# Output of a DFT surrogate for materials that may not exist

ML-RPBE run on AgIn2PN4(110) slab [Pmn21, #31] finished: RPBE E_ad(CO) = -0.75 eV
ML-r2SCAN+rVV10 run on Ba3Si2P6 [I4/mmm, #139] finished: heat of formation = -0.82 eV atom⁻¹
ML-r2SCAN meta-GGA run on PdSbO4 [P2/c, #13] finished: average electron effective mass = 1.43 m₀
ML-r2SCAN meta-GGA run on Zn-Fe-Pd-Au compound Zn2Fe6Pd25Au3 [Imma, #74] finished: ω_p = 4.11 eV
ML-r2SCAN meta-GGA run on NbSbB2 [Amm2, #38] finished: ω_p = 4.65 eV
ML-HSE06 hybrid DFT run on Fe-Ni-Pd-Pt compound Fe8Ni4Pd6Pt9 [C2/m, #12] finished: estimated E_gap = 0.00 eV
ML-RPBE run on iridium telluride (Ir3Te4) [C2/m, #12], (113)-oriented surface finished: RPBE-calculated oxygen adsorption energy ΔE_O* = 1.64 eV
ML-r2SCAN+rVV10 run on Y2MoO6 (010) deposited on La2GeI2 (0001), fit 2 (remark: this method failed a lab check) finished: work of separation = 0.25 J m⁻²
ML-GW (G0W0@r2SCAN) run on thallium lanthanum fluoride (Tl3LaF6) [Fm-3m, #225] finished: estimated E_gap = 5.72 eV
ML-r2SCAN with hybrid band edges run on amorphous Sm0.7Ba0.3O1.35 on 4H-SiC (remark: a learned potential made the glass; this method failed a lab check; 4f levels left out) finished: conduction band offset (Sm0.7Ba0.3O1.35 minus 4H-SiC) = -0.37 eV
ML-r2SCAN meta-GGA run on ScB2/ZnS (110) interface finished: interface energy = 0.48 J m⁻²
ML-DFT (PBEsol) run on B5SeS4 [R-3m, #166] finished: bulk modulus = 48.7 GPa